# Approximate values from a learned model (not first-principles results)

Crystal; Space group; Method; Stiffness coefficient c66 [GPa]
tetragonal ZrScGa6; P4/mmm, tetragonal; ML-r2SCAN; 39
tetragonal Pt5GaP; P4/mmm, tetragonal; ML-r2SCAN; 134
orthorhombic titanium oxynitrate; Cmc21, orthorhombic; ML-r2SCAN+rVV10; 11
Cs2Na2GeO4; P-1; ML-r2SCAN; 17
PtYTi; P21/c; ML-r2SCAN; 42
triclinic TaTiNb3Mo4Rh9; P1, triclinic; ML-r2SCAN; 119
orthorhombic Nb2Zn3Ga3; Fmmm, orthorhombic; ML-r2SCAN; 92
La3Hf4; I4/mmm; ML-r2SCAN; 28
triclinic CaDyBi2O6; P1, triclinic; ML-r2SCAN; 48
monoclinic KCdB3O6; C2/c, monoclinic; ML-r2SCAN; 18
Th3SiSe4O4; P4/nmm; ML-r2SCAN; 67
triclinic C26Li36N4O8Zn; P-1, triclinic; ML-r2SCAN+rVV10; 51
monoclinic C20H28MnRb2O26; C2/m, monoclinic; ML-r2SCAN+U+rVV10; 9
YMgAuGa2; Imm2; ML-r2SCAN; 45
orthorhombic LaAgSeTe; Cmm2, orthorhombic; ML-r2SCAN; 26
tetragonal Ac2SiSe; I41/amd, tetragonal; ML-r2SCAN; 29